Rough figures, taken from calculations and perturbed at random.

The entry for the B-H pair (B_Si–H_i) in low quartz (silica) records the approximate DFT-HSE06 pair binding energy (positive if bound) for Fermi level in the middle of the gap as 2.4 eV.
Note that the approximate DFT-r2SCAN pair binding energy (positive if bound) for In_Ge⁻¹ + Si_Ge⁰ -> (In_Ge–Si_Ge)⁻¹ for the In-Si pair (In_Ge–Si_Ge) in germanium is 0.00 eV.
Next is N on O's site next to Zn on In's site in bixbyite In2O3 (Ia-3), where approximate PBE0 puts the pair binding energy (positive if bound) for N_O⁺³ + Zn_In⁻¹ -> (N_O–Zn_In)⁺² at about 2.93 eV.
The approximate DFT-HSE06 pair binding energy (positive if bound) for Cd_In⁻¹ + P_In⁺¹ -> (Cd_In–P_In)⁰ for Cd on In's site next to P on In's site in zinc-blende InP (F-43m) is 0.29 eV.
The approximate DFT-r2SCAN result for the pair binding energy (positive if bound) for As_Si⁺¹ + C_Si⁰ -> (As_Si–C_Si)⁺¹ of the As-C pair (As_Si–C_Si) in silicon is -0.59 eV.
We report the approximate DFT-r2SCAN pair binding energy (positive if bound) for Li_Ga⁰ + S_O⁺² -> (Li_Ga–S_O)⁺² for Li on Ga's site next to S on O's site in beta-Ga2O3 (C2/m) as 3.70 eV.
For the O-vacancy pair (O_P–V_Ga) in gallium phosphide (remark: v_Ga can rearrange into a lower defect), the pair binding energy (positive if bound) for O_P⁺¹ + V_Ga⁻³ -> (O_P–V_Ga)⁻² expected from approximate DFT-r2SCAN is about 2.4 eV.
According to approximate DFT-r2SCAN, the pair binding energy (positive if bound) for Al_Hf⁺¹ + N_O⁺⁵ -> (Al_Hf–N_O)⁺⁶ for the Al-N pair (Al_Hf–N_O) in monoclinic HZO (Pc, modeled as an ordered alloy) (remark: the host may rearrange around Al_Hf–N_O(+6); Al_Hf–N_O(+6) may not be converged; the host may rearrange around Al_Hf(+1); the host may rearrange around N_O(+5); N_O(+5) may not be converged) equals 2.99 eV.
Within approximate DFT-HSE06, the pair binding energy (positive if bound) for Ga_Si⁻¹ + S_Si⁺¹ -> (Ga_Si–S_Si)⁰ for Ga on Si's site next to S on Si's site in diamond cubic Si (Fd-3m) comes to about 1.02 eV.
The pair binding energy (positive if bound) for Mg_Ga⁻¹ + H_i⁺¹ -> (Mg_Ga–H_i)⁰ obtained with approximate DFT-HSE06 for Mg on Ga's site next to interstitial H in β-Ga2O3 (C2/m) is 0.79 eV.
The entry for S on O's site next to interstitial O in α-quartz SiO2 (P3221) records the approximate DFT-HSE06 pair binding energy (positive if bound) for Fermi level in the middle of the gap as 2.77 eV.
The pair binding energy (positive if bound) for Sr_Hf⁻² + Sr_Hf⁰ -> (Sr_Hf–Sr_Hf)⁻² that approximate DFT-HSE06 assigns to the Sr-Sr pair (Sr_Hf–Sr_Hf) in polar orthorhombic hafnium oxide (Pca2_1) is about 0.53 eV.
For the La-Ta pair (La_Zr–Ta_Hf) in monoclinic HZO (Pc, modeled as an ordered alloy) (remark: some electrons of La_Zr–Ta_Hf(-4) may be the host's own; some electrons of Ta_Hf(-3) may be the host's own), the approximate DFT-r2SCAN pair binding energy (positive if bound) for La_Zr⁻¹ + Ta_Hf⁻³ -> (La_Zr–Ta_Hf)⁻⁴ is about -0.3 eV.
